| formula | symmetry | case | method | remark | result |
|---|---|---|---|---|---|
| (112)-oriented Cu2 Te1 Y5 surface | I4/mcm | - | ML-PBEsol | - | work function φ 3.0 eV |
| orthorhombic BaPd (010) on cubic BP (110) | - | - | ML-r2SCAN+rVV10 | this method failed a lab check | work of separation per unit area 1.0 J/m^2 |
| TiN (001) in contact with MgGa2O4 (001) | - | - | ML-r2SCAN+rVV10 with HSE06 band edges | - | Φ_Bn 0.5 eV |
| orthorhombic CsO (010) on top of rhombohedral RbDyO2 (0001) | - | - | ML-r2SCAN+rVV10 with HSE06 band edges | 4f levels left out | hole barrier from CsO into RbDyO2 -0.6 eV |
| GaAs/In0.375Ga0.625As0.25P0.75 heterojunction on a (001) In0.125Ga0.875P substrate | - | - | ML-HSE06 with spin–orbit coupling | this method failed a lab check | electron barrier from GaAs into In0.375Ga0.625As0.25P0.75 0.0 eV |
| As1 Ca6 Cl3 Fe2 | P-1 | - | ML-r2SCAN+rVV10 | - | conduction-band effective mass 1.5 mₑ |
| TiN (001) in contact with SrSnO3 (001) | - | - | ML-r2SCAN+rVV10 with HSE06 band edges | - | Φ_Bn -0.1 eV |
| (100)-oriented V1 Y1 surface | P4/mmm | - | ML-r2SCAN+rVV10 | - | work function φ 3.1 eV |
| Ir3Ga/Al2O3 | - | - | ML-r2SCAN | a learned potential made the glass | work of adhesion W_ad for rigid separation 1.3 J/m^2 |
| amorphous SiO2/HfO2 with an oxide layer of 75% Po and 25% Mg | - | - | ML-r2SCAN | a learned potential made the glass; this method failed a lab check; the HfO2 is largely crystalline | threshold voltage shift -0.78 V |
| Ag2 Fe1 Mg14 Zn2 | Amm2 | - | ML-r2SCAN | - | Drude plasma energy ħΩ_p 4.2 eV |
| (010)-oriented C1 O5 Zn3 surface | P21 | from the bulk band edges | ML-HSE06 | - | VBM depth below vacuum 7.6 eV |
| Ba2 S4 Sn1 | Pnma | - | ML-r2SCAN | - | optical permittivity ε_opt 4.8 |
| Pt (100)/ML h-BN junction | - | - | ML-r2SCAN+rVV10 | - | work of adhesion W_adh for rigid separation 0.5 J/m^2 |
| (021)-oriented Bi1 Rh1 surface | Cmcm | - | an ML model of the study of adsorption in HSE06+D4 (starting from r2SCAN's structures) | - | CO adsorption energy (HSE06+D4) -2.0 eV |
| Sc (0001) in contact with anatase-structured TiO2 (001) | - | - | ML-r2SCAN+rVV10 | this method failed a lab check | interface separation energy 3.3 J/m^2 |